These calculated values have been blurred a little, so none is exact

crystal & space group & case & theory & result \\
\hline
β-Ga2O3 & C2/m & nearest-neighbour pair of Be at a site normally held by Ga and the Ge_Ga substitutional defect & approximate HSE06 & binding energy (positive if they attract) (Be_Ga(-1) + Ge_Ga(+1) → Be_Ga–Ge_Ga(0)) 0.09 eV \\
monoclinic ZrO2 & P21/c & complex of Si substituting for Zr and a single C atom replacing O at nearest-neighbour separation & approximate HSE06 & neutral-state association energy 2.32 eV \\
beta-SiC & - & N_C-O_C pair & approximate HSE06 & E_B (neutral) -0.37 eV \\
Si-I & - & Ge on the Si site next to a F interstitial & approximate HSE06 & binding energy associated with Ge_Si(0) + F_i(-1) → Ge_Si–F_i(-1) 0.12 eV \\
wurtzite AlN & - & nearest-neighbor pair of Sc replacing an Al atom and substitutional Hf on the Al sublattice & approximate HSE06 & fixed-charge binding energy (q = +1) 0.15 eV \\
zinc-blende InP & F-43m & Sn atom occupying an In site next to Sn at an In site & approximate HSE06 & binding energy at E_F = the valence band's top -0.65 eV \\
InGaZnO4 & P2/m & O_i defect immediately neighbouring a single H interstitial, an ordered alloy & approximate HSE06 & binding energy (positive if they attract) (Fermi level at the valence band's top) -0.73 eV \\
α-quartz SiO2 & - & B at a site normally held by Si immediately neighbouring As at a site normally held by Si & approximate HSE06 & charge-conserving binding energy for As_Si(+1) + B_Si(-1) → As_Si–B_Si(0) 2.09 eV \\